Estimates, from a fitted model

The room-temperature ML-estimated band-gap energy for Sr4Zr3O10 is approximately 5.1 eV.
The room-temperature ML-estimated polycrystalline bulk modulus for Rh2WO6 is approximately 266 GPa.